Surrogate-model predictions

formula	space group	case	functional	remark	result
monoclinic HfO2	-	B at a site normally held by Hf paired with the N_O substitutional defect at nearest-neighbour distance	ML-predicted HSE06	-	binding energy, neutral complex from neutral partners 2.45 eV
monoclinic Ga2O3	-	chlorine interstitial paired with a Ni_i interstitial	ML-estimated HSE06	-	binding energy (positive if they attract) (Cl_i(-1) + Ni_i(0) → Cl_i–Ni_i(-1)) 0.52 eV
bulk hexagonal BN	-	N on B's site next to a vacancy of N	estimated HSE06	shallow levels aren't counted	ε(0/-1) above the valence band maximum 3.97 eV
HfZrO4	Pc	Sr on Hf's site next to a vacancy of Zr, an ordered alloy	ML-estimated HSE06	-	neutral complex dissociation energy 1.81 eV
2H-MoS2	P63/mmc	silver replacing a molybdenum atom paired with nitrogen at a sulfur site	ML-estimated HSE06	-	binding energy (attraction positive) for Ag_Mo(0) + N_S(0) → Ag_Mo–N_S(0) 0.46 eV
cubic GaP	-	extra, interstitial O atom beside a Ga vacancy	ML-HSE06	-	binding energy with the Fermi level at mid-gap 0.83 eV
rutile TiO2	-	Ta(Ti) diffusing via V(Ti) carrying total charge -3	ML-estimated r2SCAN	-	diffusion barrier 2.4 eV
MgO	Fm-3m	C_O substitutional defect and the Ti_Mg substitutional defect on neighbouring sites	surrogate HSE06	-	complex binding energy for total charge -1 2.22 eV